Estimates, from a fitted model

# ML-estimated atomic volume [Å³/atom]; ML-estimated modulus of rigidity [GPa]
RbH8C2N2ClO4: 10.97, 8.5
RbHgSb: 36.2, 13.2
CsCaH6N3: 12.38, 14.7
Rb0.06Na0.94Cl: 23.3, 13.8
Na4GaH10N3: 11.48, 12.7
CuSb(AsTe3)2: 28.9, 13.5
Hg3Hf2Se7: 25.9, 17.4
LiAl2AgS4: 20.4, 22.2